According to ML-r2SCAN+rVV10, melt-quenched amorphous Ge50Se24Te26 (remark: a learned potential made the glass) has a density of 5.19 g/cm³.
At the ML-r2SCAN+rVV10 with HSE06 band edges level, a manganese atom occupying a tellurium lattice site in Al2Te5 (space group C2/m, #12) (remark: further charges may be stable) shows a transition level above valence band (0/-1) of 0.71 eV.